formula & symmetry & functional & elastic stiffness constant C$_{11}$ [GPa] \\
\hline
monoclinic Mg$_3$V$_2$Ru$_3$Cl$_{18}$F$_4$ & Cm & ML-r2SCAN+U & 49 \\
cubic Ru$_2$TaAl & Fm$\bar{3}$m & ML-r²SCAN & 474 \\